Formula; Symmetry; Method; Shear modulus [GPa]
NiPd2La; Fm-3m; ML-r2SCAN meta-GGA; 21.8
Al2AuNi3; P4/mmm; ML-r2SCAN meta-GGA; 58
Mg4Te3Se; Pmm2; ML-r²SCAN+rVV10; 14.2
Ni3Cr2B6; Amm2; ML-r2SCAN meta-GGA; 158